{"formula": "FeTiB2O6", "sg": "P-1", "case": "(-111) surface", "xc": "ML-r2SCAN+U+rVV10", "γ_surf [J m⁻²]": 0.9}
{"formula": "β-(Al0.25Ga0.75)2O3–β-(Al0.75In0.25)2O3 heterointerface, pseudomorphic on β-Al1.25In0.25Ga0.5O3(−201)", "xc": "an ML model of a dielectric-dependent hybrid with spin–orbit coupling", "remark": "this method failed a lab check", "E_c(second layer) - E_c(first layer) [eV]": 0.6}